README: all listed values are machine-learned estimates of what the stated method would give and should not be cited as calculations or measurements. Some random noise has been added.

The ML-predicted r2SCAN prediction for the segregation energy (minimum dopant energy over interface sites minus its energy within the semiconductor) of a single Fe interstitial at the junction of PdCu3 and Si(110) (remark: an idealized interface) is about -1.31 eV.
At the ML-predicted HSE06 level, the neutral binding energy (referenced to the two isolated neutral defects, positive if pairing is favoured) for the Ag-on-Ca substitution immediately neighbouring an interstitial Cr atom in CaF2 (Fm-3m) is about 7.6 eV.
Going by ML-predicted HSE06, the pair binding energy for the 1NN complex of substitutional Pt on the Si site with Ca on a host lattice site in silicon (remark: all defects neutral) should be about 1.7 eV.
Next is substitutional Sb on the Si site where CoSi meets Si(111) (remark: an idealized interface), where ML-predicted r2SCAN puts the segregation energy per atom (most stable interface position minus a position inside the semiconductor) at about -0.4 eV.
The interface segregation energy (referenced to the dopant inside the semiconductor, negative if the best interface site attracts it) that ML-predicted r2SCAN assigns to interstitial Zn at the interface of Yb (fcc) on Ge(111) (remark: an idealized interface) is about -2.6 eV.
Entry for substitutional Mg sitting between the amorphous TiO2 film and the Si(001) surface (remark: an idealized interface; a learned potential made the glass): ML-predicted r2SCAN segregation energy (energy change on moving the dopant from inside the semiconductor to its most stable interface site) = -2.63 eV.
Based on ML-predicted r2SCAN, the relaxed work of separation for an overlayer of Na(110) on TaN-ended TaN(0001) (ε-TaN structure) with F at a coverage of 0.88 ML at the buried interface (remark: not checked against measurements) is estimated at 1.39 J/m2.
Question: For monoclinic ZrO2 containing an extra B atom between lattice sites and the V_Zr defect as nearest neighbours, what is the pair binding strength (energy by which the neutral pair lies below its separate neutral constituents) in ML-predicted HSE06? Answer: 9.58 eV.
Checked the ML-predicted r2SCAN relaxed separation energy per unit area for the Ta(110)/Mn5Si3-type Ti5Si3(10-10) junction incorporating 6.6 atoms/nm² of N (remark: not checked against measurements) and got about 3.7 J/m².
The ML-predicted r2SCAN+rVV10 data give the relaxed work of separation for the Cr(110)-on-N-ended Ti3AlN(001) (antiperovskite structure) interface carrying 2/3 ML of B (remark: this method has passed no lab check, and failed one on pairs that react) as 4.1 J/m2.
